| Compound | Space group | Method | Atomisation energy per atom [eV per atom] |
|---|---|---|---|
| Sr6AgSn | I4/mmm | ML-r2SCAN | 2.35 |